Estimates only: a machine-learned model predicted what each named method would give, and no value below is a calculation or measurement. Some random noise has been added.

For the pair dissociation energy (energy needed to split the neutral pair into isolated neutral defects) of Na on the Ge sublattice and Al substituting for Ge in adjacent positions in the SiGe (F-43m) lattice, surrogate HSE06 yields 0.9 eV.
The surrogate HSE06 number for the association energy (energy released on pairing, with all species neutral) of the 1NN complex of interstitial Cr with Sr on the Ge sublattice in SiGe (F-43m) is 2.2 eV.
The interstitial binding energy (relative to the existing neutral cluster and a distant neutral interstitial, positive if bound) that surrogate HSE06 assigns to Si (Fd-3m) containing Ti at an interstitial site attached to a cluster of one P substituted next to a vacancy is 3.2 eV.
Within the surrogate HSE06 approximation, the neutral-pair binding energy for one Co atom in place of a host Ge atom and a single C atom replacing Ge on neighbouring sites in SiGe, ordered as zinc blende (the real alloy is random) takes the value 0.2 eV.
For the complex binding energy (sum of the two neutral formation energies minus that of the neutral pair) for La at a site normally held by Si and the Li_i defect in adjacent positions in the silicon lattice, the surrogate HSE06 value is 2.3 eV.
For reference, the surrogate HSE06 pair dissociation energy (energy needed to split the neutral pair into isolated neutral defects) for an interstitial Cl atom and the In_Ge substitutional defect in adjacent positions in the Ge lattice is 1.0 eV.
Property: pair stabilization energy (energy saved by combining two neutral defects into a neutral complex); system: Ge (Fd-3m) with Ga on a host lattice site sitting right next to substitutional Ni on the Ge site; surrogate HSE06 value: about 0.2 eV.
